Surrogate-model predictions

ML-estimated r2SCAN+rVV10 predicts that Ce(001)/CaWO4(001) (scheelite structure) (remark: this method failed a lab check: a work of adhesion's change between two substrates) has a work of separation of 1.43 J/m². ML-estimated r2SCAN+rVV10 predicts that P4mm PbTiO3(100) on R-3m NaInSe2(10-14) has a work of separation of 1.12 J/m².